| Crystal | Theory | Remark | Electron barrier [eV] |
|---|---|---|---|
| amorphous AlO₁.₀₉N₀.₂₇/Si interface | ML-r2SCAN with hybrid band edges | a learned potential made the glass; this method failed a lab check | 1.29 |